Surrogate-model predictions

We ran estimated HSE06 on a complex of the Be-on-In substitution and an interstitial F atom at nearest-neighbour separation in bixbyite In2O3 (remark: shallow levels aren't counted) and found that its location of ε(-1/-2) above the valence band edge is 1.95 eV. When a nearest-neighbor pair of a Ti atom occupying a Zn site and F substituting for O in wurtzite ZnO in P63mc is calculated with surrogate HSE06 (remark: shallow levels aren't counted), the +3/+2 level relative to the VBM is 1.77 eV. When one S atom in an interstitial position next to the Li-on-Mo substitution in 2H-MoS2 is calculated with ML-HSE06 (remark: shallow levels aren't counted), the +1/0 level relative to the VBM is 0.37 eV. We ran ML-predicted HSE06 on Al on Zn's site next to Na on Ga's site in InGaZnO4 in P2/m (an ordered alloy) (remark: shallow levels aren't counted) and found that its position of the 0/-1 level above the VBM is 0.71 eV. We ran ML-estimated HSE06 on Be substituting for Ga next to interstitial C in beta-Ga2O3 in C2/m (remark: shallow levels aren't counted) and found that its position of the +1/0 level above the VBM is 3.16 eV. We ran ML-predicted HSE06 on the N_C-N_i complex in diamond (remark: shallow levels aren't counted) and found that its (+1/0) level measured from the valence band maximum is 0.99 eV. When substitutional S on the O site next to the Cl_i defect in periclase (MgO) is calculated with ML-predicted HSE06 (remark: shallow levels aren't counted), the +2/+1 level, VBM-referenced is 0.46 eV. When one Sc atom in place of a host W atom as a nearest neighbour of an interstitial N atom in 2H-WSe2 in P63/mmc is calculated with estimated HSE06 (remark: shallow levels aren't counted), the transition level above valence band (+1/0) is 0.21 eV. We ran ML-predicted HSE06 on Ga on Zr's site next to interstitial C in zircon, ZrSiO4 (remark: shallow levels aren't counted) and found that its location of ε(+1/0) above the valence band edge is 3.52 eV. When Sc replacing a Si atom next to substitutional Zn on the Si sublattice in α-quartz SiO2 is calculated with estimated HSE06 (remark: shallow levels aren't counted), the transition level above valence band (-2/-3) is 4.46 eV. When a complex of substitutional manganese on the silicon sublattice and sulfur at an oxygen site in hafnon, HfSiO4 is calculated with estimated HSE06 (remark: shallow levels aren't counted), the +3/+2 thermodynamic level (from VBM) is 1.42 eV. When the B_C-Ge_Si complex in beta-SiC is calculated with ML-predicted HSE06 (remark: shallow levels aren't counted), the (0/-1) level measured from the valence band maximum is 0.77 eV. We ran surrogate HSE06 on the La_Hf-V_Hf pair in o-HfO2 in Pca21 (remark: shallow levels aren't counted) and found that its -2/-3 thermodynamic level (from VBM) is 1.99 eV. When La on Hf's site next to Si on Zr's site in Hf0.5Zr0.5O2 in hafnia's polar orthorhombic form, with Hf and Zr in alternate (001) planes is calculated with estimated HSE06 (remark: shallow levels aren't counted), the 0/-1 charge-state transition energy above the VBM is 1.09 eV. When a single Cl atom replacing Ge next to a single C atom replacing Ge in Ge-I is calculated with ML-estimated HSE06 (remark: shallow levels aren't counted), the E(+1/0) − E_VBM is 0.57 eV. When Nb on Ga's site next to interstitial H in ZB GaAs is calculated with ML-predicted HSE06 (remark: shallow levels aren't counted), the E(+1/0) − E_VBM is 0.92 eV. When substitutional Mg on the Ga site in the first coordination shell of Ni at an interstitial site in wurtzite GaN is calculated with ML-predicted HSE06 (remark: shallow levels aren't counted), the ε(0/-1) referenced to the valence band edge is 2.46 eV. We ran estimated HSE06 on Li on Si's site next to S on O's site in Si2N2O in Cmc21 (remark: shallow levels aren't counted) and found that its ε(+2/+1) − E_V is 1.34 eV. When Si at an interstitial site in the first coordination shell of the H_i defect in β-Si3N4 is calculated with ML-estimated HSE06 (remark: shallow levels aren't counted), the energy of the 0/-1 transition above the valence band top is 4.17 eV. We ran estimated HSE06 on the Ga-on-Al substitution next to La at a site normally held by Al in α-Al2O3 (remark: shallow levels aren't counted) and found that its thermodynamic charge transition level (+2/+1) from the valence band is 0.35 eV. When a complex of fluorine in place of one arsenic atom and iodine at an arsenic site in cubic AlAs is calculated with ML-HSE06 (remark: shallow levels aren't counted), the (+4/+2) level measured from the valence band maximum is 0.17 eV. We ran estimated HSE06 on the Al_B-Sr_B pair in cubic BAs (remark: shallow levels aren't counted) and found that its transition level above valence band (0/-1) is 0.93 eV. We ran ML-predicted HSE06 on the Lu_Al-Mg_Al complex in wurtzite AlN (remark: shallow levels aren't counted) and found that its ε(0/-1) above the valence band maximum is 0.82 eV. We ran estimated HSE06 on substitutional Re on the Ga site immediately neighbouring Zr on the Ga sublattice in zinc-blende GaP in F-43m (remark: shallow levels aren't counted) and found that its transition level above valence band (+2/+1) is 0.58 eV.